Note that the room-temperature ML-estimated band gap of HfGeS₄ is 2.3 eV.